Machine-learning estimates, not calculations

1. c-silicon, interstitial vanadium atom next to an interstitial Cl atom: surrogate HSE06 (remark: shallow levels aren't counted) (0/+) charge transition level above the VBM 0.73 eV
2. Hf0.5Zr0.5O2 in hafnia's polar orthorhombic form, with Hf and Zr in alternate (001) planes, substitutional Sc on the Hf sublattice beside In at a Zr site: estimated HSE06 pair binding energy for a Fermi level at the conduction band's bottom -0.12 eV
3. wurtzite GaN, C occupying one Ga site with one Ni atom in place of a host Ga atom as its nearest neighbour: surrogate HSE06 neutral-state association energy 3.03 eV
4. 2H-AlN, Sn_Al-V_N pair: ML-predicted HSE06 (remark: shallow levels aren't counted) location of ε(+2/+1) above the valence band edge 2.93 eV
5. WSe2 (P63/mmc), Ti interstitial [+2], bulk 2H: ML-predicted HSE06 migration barrier 1.44 eV
6. anatase TiO2 (I41/amd), substitutional Be on the Ti sublattice paired with a Ni atom occupying a Ti site: ML-predicted HSE06 (remark: shallow levels aren't counted) thermodynamic charge transition level (-3/-4) from the valence band 1.86 eV
7. cubic Y2O3 (Ia-3), Mn interstitial beside Zn replacing an Y atom: surrogate HSE06 equilibrium binding energy at mid-gap 1.49 eV
8. monoclinic HfO2, Re on Hf's site next to Te on O's site: estimated HSE06 fixed-charge binding energy (q = +2) 0.89 eV
9. monoclinic ZrO2, one Sn atom in place of a host Zr atom and one Ag atom in place of a host Zr atom side by side: estimated HSE06 (remark: shallow levels aren't counted) -1/-2 ionization level above the VBM 1.8 eV
10. 4H-SiC (P63mc), F at a site normally held by C as a nearest neighbour of a single C interstitial: estimated HSE06 (remark: shallow levels aren't counted) 0/-1 level, VBM-referenced 2.63 eV
11. low quartz (SiO2), Be atom occupying a Si site next to Li on the Si site: surrogate HSE06 E_B (neutral) 3.08 eV
12. cubic BN, Cl at an interstitial site in the first coordination shell of the In_B substitutional defect: ML-predicted HSE06 binding energy (positive if they attract) (In_B(0) + Cl_i(0) → In_B–Cl_i(0)) 0.58 eV
13. fluorite CaF2, vacant Ca site beside Cl substituting for F: ML-predicted HSE06 (remark: shallow levels aren't counted) transition level below conduction band (-1/-2) 6.12 eV
14. rhombohedral LiTaO3, vacancy-mediated I_O (V_O partner) carrying total charge +1: ML-predicted HSE06 kinetic barrier to long-range diffusion 3.43 eV
15. beta-Ga2O3 (C2/m), 1NN complex of F at an interstitial site with the Ni_i defect: surrogate HSE06 binding energy with pair and constituents neutral 2.67 eV
16. α-quartz GeO2 (P3121), nearest-neighbour pair of a single Na interstitial and the F_i defect: surrogate HSE06 binding energy (positive if they attract) (F_i(0) + Na_i(+1) → F_i–Na_i(+1)) 0.42 eV